{"compound": "K4SmI3O13", "space_group": "P3m1", "method": "ML-r2SCAN", "hole mass [m_e]": 2.95}
{"compound": "Mn4Pb3S3O24", "space_group": "C2/c", "method": "ML-r2SCAN+U", "hole mass [m_e]": 12.5}
{"compound": "BaRuSe3", "space_group": "F222", "system": "neutral Vac_{Ba}, Ba-rich limit", "method": "ML-r2SCAN", "formation energy [eV]": 5.63}
{"compound": "amorphous Si65Pt35 oxynitride with 8% N", "method": "an ML model of a learned potential", "density [g/cm³]": 3.37}